Estimated by a model fitted to DFT

Task: estimate the ML-r2SCAN result for Te_O bound to a nearest-neighbour O vacancy with charge +2 in HfO2 in P21/c (monoclinic).
Answer: long-range migration barrier 2.94 eV

Q: What does ML-predicted HSE06 give for the Be_Ga-O_i complex in monoclinic Ga2O3?
A: The binding energy (positive if they attract) (Be_Ga(-1) + O_i(0) → Be_Ga–O_i(-1)) is 0.56 eV.

Task: estimate the ML-predicted HSE06 result for Ge on the Si sublattice paired with a single Bi atom replacing Si at nearest-neighbour distance in 4H-SiC.
Answer: binding energy (positive if they attract) (Fermi level at the conduction band's bottom) -0.09 eV

Q: What does surrogate HSE06 give for the first-neighbour pair formed by the Ba_Zr substitutional defect and the La_Zr substitutional defect in m-ZrO2?
A: The binding energy (Fermi level at mid-gap) is -0.09 eV.